Machine-learning estimates, not calculations

ferroelectric orthorhombic hafnium oxide, pair made of C replacing O and Na replacing Hf (CO–NaHf)
functional: surrogate HSE06 hybrid DFT
remark: shallow levels aren't counted
transition level ε(2-/3-) measured from the VBM: 3.82 eV